ML-r2SCAN+U predicts that CoPtU2O8 (space group Cmmm) (remark: without LO-TO splitting) has an ω$_{max}$(Γ) of 745 1/cm.
ML-r²SCAN predicts that Y$_{2}$SiO$_{4}$Te (space group #57) (remark: without LO-TO splitting) has an ω$_{max}$(Γ) of 955 1/cm.
ML-r2SCAN+rVV10 gives LiCrGeTe$_{3}$ (space group #11) (remark: without LO-TO splitting) an ω$_{max}$(Γ) of 296 1/cm.
ML-r²SCAN predicts that CaB$_{5}$O$_{7}$F$_{3}$ (space group #36) (remark: without LO-TO splitting) has an ω$_{max}$(Γ) of 1456 1/cm.
ML-PBEsol+U gives CuRu(BO3)2 (space group R-3) (remark: without LO-TO splitting) an ω$_{max}$(Γ) of 1197 1/cm.
ML-r2SCANh gives MgBeO$_{2}$ (space group #36) (remark: without LO-TO splitting) an ω$_{max}$(Γ) of 873 1/cm.
ML-r²SCAN predicts that Zn$_{2}$As$_{2}$O$_{7}$ (space group #12) (remark: without LO-TO splitting) has an ω$_{max}$(Γ) of 961 1/cm.
ML-r²SCAN gives Cs$_{2}$PdO$_{2}$(CO$_{3}$) (space group #87) (remark: without LO-TO splitting) an ω$_{max}$(Γ) of 1526 1/cm.
ML-r²SCAN predicts that Na$_{2}$LaTeO$_{4}$(PO$_{4}$) (space group #73) (remark: without LO-TO splitting) has an ω$_{max}$(Γ) of 1083 1/cm.
ML-r2SCAN+rVV10 predicts that Ce3GdAl4Cl24 (space group Cm) (remark: without LO-TO splitting) has an ω$_{max}$(Γ) of 527 1/cm.
ML-HSEsol gives KCaBr$_{5}$ (space group #62) (remark: without LO-TO splitting) an ω$_{max}$(Γ) of 234 1/cm.
ML-r2SCAN+D4 predicts that AuKCl₄ (space group C2/c) (remark: without LO-TO splitting) has an ω$_{max}$(Γ) of 349 1/cm.
ML-r²SCAN predicts that K$_{3}$Ta$_{3}$TiAl$_{2}$Bi$_{2}$O$_{17}$ (space group #189) (remark: without LO-TO splitting) has an ω$_{max}$(Γ) of 959 1/cm.
ML-r²SCAN gives SrPtAs (space group #194) (remark: without LO-TO splitting) an ω$_{max}$(Γ) of 214 1/cm.
ML-r2SCAN+U predicts that Sr$_{4}$Tl$_{2}$Cr$_{5}$Pb$_{4}$O$_{22}$ (space group #14) (remark: without LO-TO splitting) has an ω$_{max}$(Γ) of 811 1/cm.
ML-r²SCAN predicts that HfGa (space group #123) (remark: without LO-TO splitting) has an ω$_{max}$(Γ) of 192 1/cm.
ML-r2SCAN+rVV10 predicts that Ra$_{4}$SnAs$_{4}$ (space group #137) (remark: without LO-TO splitting) has an ω$_{max}$(Γ) of 203 1/cm.
ML-r2SCAN+rVV10 gives Pb$_{3}$Bi$_{2}$Te$_{6}$ (space group #70) (remark: without LO-TO splitting) an ω$_{max}$(Γ) of 129 1/cm.
ML-r2SCAN+rVV10 gives GdY(CF)6·4H2O (space group Cmcm) (remark: without LO-TO splitting) an ω$_{max}$(Γ) of 3370 1/cm.
ML-r2SCAN+rVV10 predicts that YScTe$_{2}$Se$_{2}$ (space group #2) (remark: without LO-TO splitting) has an ω$_{max}$(Γ) of 234 1/cm.
ML-r²SCAN predicts that ZrBi (space group #198) (remark: without LO-TO splitting) has an ω$_{max}$(Γ) of 185 1/cm.
ML-r2SCAN+rVV10 predicts that TlLiSn$_{2}$Br$_{3}$F$_{3}$ (space group #11) (remark: without LO-TO splitting) has an ω$_{max}$(Γ) of 479 1/cm.
ML-r2SCAN+rVV10 gives PtI$_{4}$ (space group #65) (remark: without LO-TO splitting) an ω$_{max}$(Γ) of 188 1/cm.
ML-r²SCAN gives MgSrSiO$_{4}$ (space group #63) (remark: without LO-TO splitting) an ω$_{max}$(Γ) of 963 1/cm.